# Predictions of a model fitted to DFT for possibly hypothetical materials (not first-principles results)

We ran ML-r²SCAN on cubic ordered In0.25Al0.75P [No. 215] (at a temperature of 300 K) and found that its median group velocity of heat-carrying phonons is 3.34 km/s.
We ran ML-r²SCAN+rVV10 on CaZn3Fe2Bi2S10 [I-4] (at 300 K) and found that its median group velocity of heat-carrying phonons is 1.68 km/s.
When GaIn3P4 [P-43m] (at 300 K) is calculated with ML-r²SCAN, the median group velocity of heat-carrying phonons is 2.46 km/s.
We ran ML-r²SCAN+rVV10 on RuO5 [Cmcm] (at 300 K) and found that its median group velocity of heat-carrying phonons is 3.28 km/s.
We ran ML-r²SCAN on monoclinic Ba(P3)Cl [No. 11] (at a temperature of 300 K) and found that its median group velocity of heat-carrying phonons is 2.05 km/s.
When hexagonal samarium tantalate [No. 194] (at a temperature of 300 K) is calculated with ML-r²SCAN, the median group velocity of heat-carrying phonons is 2.70 km/s.
We ran ML-r²SCAN+rVV10 on rhombohedral K4CdP2 [No. 166] (at a temperature of 300 K) and found that its median group velocity of heat-carrying phonons is 1.96 km/s.
We ran ML-r²SCAN on orthorhombic CuInGeS4 [No. 74] (at a temperature of 300 K) and found that its median group velocity of heat-carrying phonons is 2.81 km/s.